Output of a DFT surrogate for materials that may not exist (not first-principles results).

RbBa4ScTi3O12 (space group P-1); ML-DFT-r2SCAN; bulk modulus B 80 GPa
cubic Bi4 Ir6 O19(110) slab (space group I23, #197); ML-DFT-r2SCAN; r²SCAN adsorption energy of C 2.40 eV
Co(0001) contact to single-layer PdSe₂; ML-r2SCAN+rVV10 with HSE06 band edges (remark: this method failed a lab check); φ_Bn 1.05 eV
tetragonal SnF₄ (stannic fluoride) (space group I4/mmm, #139), In atom occupying a Sn lattice site; ML-r2SCAN+rVV10 with HSE06 band edges (remark: further charges may be stable); (0/1+) donor level above the valence band 0.85 eV
orthorhombic K2 Ni1 Sb2 (space group Cmcm, #63), K interstitial, in the growth that favours it most; ML-r2SCAN+rVV10 with HSE06 band edges (remark: further charges may be stable); midgap formation energy 1.19 eV
a-(Al₂O₃)₀.₅₃(In₂O₃)₀.₂₅(Ga₂O₃)₀.₂₂; ML-DFT-r2SCAN (remark: a learned potential made the glass); low-frequency dielectric constant 10.9
LaAg (space group P4/mmm), (100) surface; ML-DFT-r2SCAN; γ_surf 1.01 J/m2
Bi(0001) contact to single-layer MoSi₂N₄; ML-r2SCAN+rVV10; W_ad (unrelaxed) 0.24 J/m2